Ni$_6$Ga$_2$Te (P4/mmm, tetragonal) / ML-DFT-r2SCAN / unscreened plasma energy of free electrons 3.18 eV
Ti$_2$Pd$_9$Sn (P4/mmm, tetragonal) / ML-DFT-r2SCAN / unscreened plasma energy of free electrons 2.16 eV
Nb$_2$CuIn (P4/mmm, tetragonal) / ML-DFT-r2SCAN / unscreened plasma energy of free electrons 5.21 eV
La$_3$Ag$_2$Sn (P-3m1, trigonal) / ML-DFT-r2SCAN / unscreened plasma energy of free electrons 2.49 eV
Ti$_2$PdZn (P4/mmm, tetragonal) / ML-DFT-r2SCAN / unscreened plasma energy of free electrons 4.86 eV
Pt$_2$ZrPd (Fm-3m, cubic) / ML-DFT-r2SCAN / unscreened plasma energy of free electrons 4.03 eV
Heusler YbPd$_2$Sn / ML-DFT-r2SCAN / unscreened plasma energy of free electrons 4.03 eV
Mg5Rh4Zn (P4/mmm) / ML-DFT-r2SCAN / unscreened plasma energy of free electrons 5.79 eV
CoAu$_2$Zn$_6$ (C2/m, monoclinic) / ML-DFT-r2SCAN / unscreened plasma energy of free electrons 5.20 eV
SnAgAs2 (I4/mmm) / ML-DFT-r2SCAN / unscreened plasma energy of free electrons 6.73 eV
GeSc3Zn4 (P4/mmm) / ML-DFT-r2SCAN / unscreened plasma energy of free electrons 3.64 eV
Fe$_4$Ni$_5$Al$_{10}$ (R-3m, rhombohedral) / ML-DFT-r2SCAN / unscreened plasma energy of free electrons 2.47 eV